Formula; Symmetry; System; Method; Remark; Result
(0001) Lu₆AlGaF₁₅ surface; R-3; from the bulk band edges; ML-DFT-r2SCAN; -; ionization energy 3.61 eV
YCoPdPt; I-4m2; -; ML-DFT-r2SCAN; -; formation energy -0.62 eV per atom
ScTi5C6; C2/m; (10-1) surface; ML-BEEF-vdW, on RPBE's structures; -; adsorption energy of O by BEEF-vdW -0.42 eV
interface of Ga₀.₀₆₂₅In₀.₉₃₇₅P with InP₀.₅As₀.₅, pseudomorphic on InP(110); -; -; ML-HSE06 + SOC; this method failed a lab check; hole barrier from the first layer into the second -0.34 eV
Re (0001)/VN (110) interface; -; -; ML-r2SCAN+rVV10; this method failed a lab check; work of separation 4.35 J/m²
Zr; P6/mmm; dilute Ni solute; ML-DFT-r2SCAN; -; heat of solution from its element 0.53 eV
RbU(BO3)2; R-3; (21-31) surface; ML-r2SCAN+U+rVV10; -; surface energy 0.74 J/m²
InAlAs₂ (001)/RhSi interface; -; -; ML-r2SCAN with HSE06 band edges; this method failed a lab check; electron barrier 0.61 eV
CaSn(PO4)2; C2/c; -; ML-DFT-r2SCAN; without LO-TO splitting; highest zone-center phonon 1212 cm⁻¹
Pd8Si2P; C2/m; (201) surface; ML-RPBE; -; adsorption energy of H by RPBE -0.07 eV
YSc; C2/m; -; ML-DFT-r2SCAN; -; shear modulus 27.3 GPa
ML Bi₂Te₃/Ta₂Se interface; -; -; ML-r2SCAN+rVV10; -; unrelaxed work of separation 0.30 J/m²